{"formula": "rhombohedral TcLu6O12", "sg": "R-3", "xc": "ML-r2SCAN", "estimated gap slope with log volume [eV]": 0.93}